All results below come from a machine-learned surrogate that estimates what the named method would give; none is a calculation or measurement. Some random noise has been added.

If you need the relaxed work of separation (impurity left on the energetically preferred surface) for CuPd(110) on GeO2(110) (rutile structure) with 9.3e14 atoms/cm² of oxygen where the two meet (remark: not checked against measurements), ML-estimated r²SCAN gives 0.25 J m-2.
If ML-estimated r²SCAN is used for an interface holding 3.5 hydrogen atoms per square nanometre between Ag(001) and PdCoO2(01-12) (delafossite structure) (remark: not checked against measurements), the resulting relaxed separation work is 1.17 J m-2.
With the ML-estimated r²SCAN functional, the film-substrate work of separation (including relaxation, with the impurity remaining on the surface where it is more stable) for an overlayer of V(110) on LaAlO3(11-20) (rhombohedral perovskite structure) with a sheet density of 9.9e14 fluorine atoms per cm² at the buried interface (remark: not checked against measurements) works out to 1.4 J m-2.
With exchange and correlation described by ML-estimated r²SCAN, the relaxed work of adhesion for Cu(111)/Si-terminated La2SiO5(010) (X1 oxyorthosilicate structure) with 0.18 ML of carbon between film and substrate (remark: not checked against measurements) is about 0.5 J m-2.
ML-estimated r2SCAN+rVV10 predicts the relaxed work of adhesion for Pt(001) bonded to Hf-terminated SrHfO3(010) (orthorhombic perovskite structure) with a sheet density of 7.5e14 nitrogen atoms per cm² in between (remark: this method failed a lab check: a work of adhesion's change between two substrates) to be 0.4 J m-2.
ML-estimated r2SCAN+rVV10 relaxed separation energy per unit area for a film of Rh(111) on Al2O3(0001) (corundum structure) with titanium impurities at 8.9e14 cm⁻² at the interface (remark: this method failed a lab check: a work of adhesion's change between two substrates): 2.9 J m-2.
In the case of Pb(111) on ZrO2(-111) (baddeleyite structure) with a sheet density of 3.8e14 sulfur atoms per cm² where the two meet (remark: not checked against measurements), the relaxed adhesion energy (work per area to split the interface, minimized over which surface keeps the impurity) from ML-estimated r²SCAN is about 0.6 J m-2.
ML-estimated r2SCAN+rVV10 predicts the relaxed separation work (lower of the values for leaving the impurity on the film or on the substrate) for Ti2N(101) (anti-rutile structure) covered first with chlorine impurities at 2.6e14 cm⁻² and then with La(111) (remark: this method has passed no lab check, and failed one on pairs that react) to be about 1.7 J m-2.
Note on CdF2(111) (fluorite structure) covered first with titanium at 1.17 monolayer coverage and then with Ag(001) (remark: this method failed a lab check: a work of adhesion's change between two substrates): interfacial work of separation (both surfaces relaxed, impurity retained by the one that binds it more strongly) with ML-estimated r2SCAN+rVV10 is 1.6 J m-2.
The relaxed work of separation that ML-estimated r²SCAN assigns to Cu3Au(111) on TiSi2(111) (C49 structure) with 3.6e14 magnesium atoms per square centimetre trapped beneath the film (remark: not checked against measurements) is about 1.70 J m-2.
With exchange and correlation described by ML-estimated r²SCAN, the relaxed adhesion energy (work per area to split the interface, minimized over which surface keeps the impurity) for Pd2Si(10-11) (Fe2P structure) covered first with 4.7 atoms of silicon per square nanometre and then with Pb(001) (remark: not checked against measurements) is 1.0 J m-2.
For reference, the ML-estimated r²SCAN work of separation (relaxed, with the impurity staying on whichever surface gives the lower energy) for Al3Sc(111) deposited over 8.3 atoms of nitrogen per square nanometre on SiO2(001) (α-cristobalite structure) (remark: not checked against measurements) is 2.2 J m-2.
